Neural-network predictions for known or invented materials (not simulated directly).

With ML-r²SCAN+rVV10 with HSE06 band edges, we obtain for Co(0001) on YTaO4(−111) (M′-fergusonite structure) a ΦBn of 1.86 eV.